Estimates for ideal, clean interfaces

[ML-r²SCAN+rVV10] Cu2GeS3(010) [Cc] deposited on CdS(110) [F-43m]: W_sep = 0.46 J/m²
[ML-r²SCAN+rVV10] WC(10-10) [P-6m2] deposited on PbF2(111) [Fm-3m] (remark: this method failed a lab check: work of separation): W_sep = 0.73 J/m²